ML-r2SCAN predicts that trigonal Tl4PbBi3 intermetallic in P3m1 has a ρ(300 K) of 150 μΩ-cm.
ML-PBEsol predicts that tetragonal AuCd intermetallic in P4/mmm has a ρ(300 K) of 6.2 μΩ-cm.
ML-r2SCAN predicts that orthorhombic CaY4S6 (calcium yttrium sulfide) in Cmcm has a ρ(300 K) of 66 μΩ-cm.
ML-PBEsol gives Eu3Gd9Sn4HgO3 in Pm-3m a ρ(300 K) of 78 μΩ-cm.